At the ML-r²SCAN+rVV10 level, monoclinic Ag5LiBr6 in C2/m shows a valence-band hole effective mass of 0.93 m0.
At the ML-r²SCAN+rVV10 level, monoclinic arsenic(III) sulfide in P2_1/c shows a valence-band hole effective mass of 1.29 m0.
According to ML-r2SCAN, trigonal K3CaCd2F9 in P-3m1 has a valence-band hole effective mass of 1.86 m0.
According to ML-r2SCAN, monoclinic LiGd2(CN2)2F3 in C2/c has a valence-band hole effective mass of 2.79 m0.
According to ML-r²SCAN+rVV10, triclinic Sn8F14N4O6As2 in P-1 has a valence-band hole effective mass of 3.10 m0.
At the ML-r2SCAN level, orthorhombic TlTiO(AgO4) in Pnna shows a valence-band hole effective mass of 3.04 m0.
At the ML-r2SCAN level, tetragonal Ba2Mg2SbAsF2 in P4mm shows a valence-band hole effective mass of 0.61 m0.
According to ML-r²SCAN+U+rVV10, tetragonal K4Sr2Pu2MoBr18 in I4/m has a valence-band hole effective mass of 14.8 m0.